ZnSe4 in P4_12_12, substitutional O on the Se site (OSe) by ML-HSE06 hybrid DFT (remark: further charges may be stable) -> transition level ε(-/0) measured down from the CBM 0.50 eV
BaMgGe2As4 in I-4, substitutional Cr on the As site (CrAs) by ML-r2SCAN+rVV10 with HSE06 band edges (remark: further charges may be stable) -> transition level ε(-/0) measured down from the CBM 0.50 eV
ScCuBaS3 in Cmcm, substitutional K on the Ba site (KBa) by ML-HSE06 hybrid DFT (remark: further charges may be stable) -> transition level ε(-/0) measured down from the CBM 1.74 eV
Mg2CaAs2 in P-3m1, substitutional Ni on the Mg site (NiMg) by ML-HSE06 hybrid DFT (remark: further charges may be stable) -> transition level ε(-/0) measured down from the CBM 0.98 eV
Cd2HgSe3 in Cmc2_1, substitutional Li on the Hg site (LiHg) by ML-r2SCAN+rVV10 with HSE06 band edges (remark: further charges may be stable) -> transition level ε(-/0) measured down from the CBM 0.98 eV
Ce2MnO2S2 in C2/m, Al on Mn's site by ML-r2SCAN with HSE06 band edges (remark: further charges may be stable) -> transition level ε(-/0) measured down from the CBM 0.37 eV
Al2K3As3 in P2_1/m, substitutional Mo on the Al site (MoAl) by ML-r2SCAN+rVV10 with HSE06 band edges (remark: further charges may be stable) -> transition level ε(-/0) measured down from the CBM 0.53 eV
BeZn2O3 in Imm2, substitutional N on the O site (NO) by ML-r2SCAN with HSE06 band edges (remark: further charges may be stable) -> transition level ε(-/0) measured down from the CBM 1.65 eV
Ba3BO3P in P6_3/mmc, substitutional Si on the B site (SiB) by ML-HSE06 hybrid DFT (remark: further charges may be stable) -> transition level ε(-/0) measured down from the CBM 1.14 eV
HgCuSeBr in Pmma, H interstitial defect (H_i) by ML-r2SCAN+rVV10 with HSE06 band edges (remark: further charges may be stable) -> transition level ε(-/0) measured down from the CBM 0.77 eV
InSe (indium(II) selenide) in R-3m, substitutional N on the Se site (NSe) by ML-r2SCAN+rVV10 with HSE06 band edges (remark: further charges may be stable) -> transition level ε(-/0) measured down from the CBM 0.90 eV
MnZn3Se4 in P-43m, substitutional Rh on the Se site (RhSe) by ML-DD-RSH-CAM (remark: further charges may be stable) -> transition level ε(-/0) measured down from the CBM 1.52 eV
AgCaSb in Pnma, substitutional N on the Sb site (NSb) by ML-r2SCAN with HSE06 band edges (remark: further charges may be stable) -> transition level ε(-/0) measured down from the CBM 0.20 eV
ZnGeAsP in Cc, substitutional Li on the Zn site (LiZn) by ML-HSE06 hybrid DFT (remark: further charges may be stable) -> transition level ε(-/0) measured down from the CBM 1.60 eV
PtS in P42/mmc, Cl on S's site by ML-r2SCAN with HSE06 band edges (remark: further charges may be stable) -> transition level ε(-/0) measured down from the CBM 0.01 eV
Al2Se3 (dialuminum triselenide) in Cc, substitutional I on the Se site (ISe) by ML-r2SCAN with HSE06 band edges (remark: further charges may be stable) -> transition level ε(-/0) measured down from the CBM 0.46 eV
YRbSe2 in R-3m, substitutional Sb on the Se site (SbSe) by ML-r2SCAN+rVV10 with HSE06 band edges (remark: further charges may be stable) -> transition level ε(-/0) measured down from the CBM 1.58 eV
CuScO2 (copper scandium oxide) in P6_3/mmc, substitutional Mg on the Cu site (MgCu) by ML-HSE06 hybrid DFT (remark: further charges may be stable) -> transition level ε(-/0) measured down from the CBM 0.91 eV
BeCdTe2 in I-42d, Te on the Cd site (TeCd) by ML-HSE06 hybrid DFT (remark: further charges may be stable) -> transition level ε(-/0) measured down from the CBM 1.11 eV
Na3TaTe4 in Pmn21, Sb on Te's site by ML-r2SCAN+rVV10 with HSE06 band edges (remark: further charges may be stable) -> transition level ε(-/0) measured down from the CBM 1.24 eV
SnAg2TeS2 in Imm2, substitutional Sb on the Sn site (SbSn) by ML-HSE06 hybrid DFT (remark: further charges may be stable) -> transition level ε(-/0) measured down from the CBM 0.18 eV
ScN (scandium(III) nitride) in P6_3mc, substitutional Mg on the Sc site (MgSc) by ML-r2SCAN with HSE06 band edges (remark: further charges may be stable) -> transition level ε(-/0) measured down from the CBM 2.90 eV
K3ScSb2O6 in P-3m1, N on O's site by ML-r2SCAN with HSE06 band edges (remark: further charges may be stable) -> transition level ε(-/0) measured down from the CBM 2.15 eV
KS2O3 (dipotassium tetrathionate) in Cc, H interstitial defect (H_i) by ML-HSE06 hybrid DFT (remark: further charges may be stable) -> transition level ε(-/0) measured down from the CBM 2.46 eV